Compound	Symmetry	Case	Theory	Remark	Result
CdTe(110)/AuGa2 interface	-	-	ML-DFT-r2SCAN	-	interface energy 0.6 J/m²
Ru	P63/mmc	dilute Pd dopant	ML-DFT-r2SCAN	-	heat of solution from its element 0.7 eV
CaGeO3	P-1	Nd_Ca	ML-DD-RSH-CAM	further charges may be stable; 4f levels left out	transition level above valence band (+1/0) 6.7 eV
tetragonal TaP(001) on tetragonal ZrSiO4(110)	-	-	ML-r2SCAN+rVV10 with HSE06 band edges	this method failed a lab check	electron barrier 1.6 eV
NaMg2AlTe4	I-42m	-	ML-r2SCAN+rVV10	-	shear modulus 10 GPa
Zr2Co3Si4	Cmce	(100) surface	ML-DFT-r2SCAN	-	work function 4.5 eV
Na6NF3	Ibca	C on N's site	ML-DFT-HSE06	further charges may be stable	transition level above valence band (+1/0) 1.1 eV
Bi(0001) bonded to N-terminated Ta2N(−12−11)	-	-	ML-r2SCAN+rVV10	this method failed a lab check	work of separation 1.3 J/m²